Predictions of a model fitted to DFT (not calculations)

| compound | symmetry | functional | remark | result |
|---|---|---|---|---|
| triclinic F10 Fe1 Sc2 Sn1 | P1̄ | ML-r²SCAN | - | electron band mass 5.4 m₀ |
| hexagonal Al2 B7 Os6 Rh5 Sc16 | P6̄m2 | ML-r²SCAN | - | predicted band-gap energy 0.00 eV |
| La₀.₅Y₀.₅Al₀.₂₅Sc₀.₇₅O₃–NaNbO₃ heterointerface on Ba₀.₅Ca₀.₅Hf₀.₇₅Ge₀.₂₅O₃(001) | - | an ML model of a dielectric-dependent hybrid with spin–orbit coupling | this method failed a lab check | valence band lineup (first layer measured from the second layer) -0.20 eV |
| rhombohedral As1 Ru4 Ta3(011̄2) surface | R3̄m | ML-r²SCAN | - | surface energy σ 2.00 J/m^2 |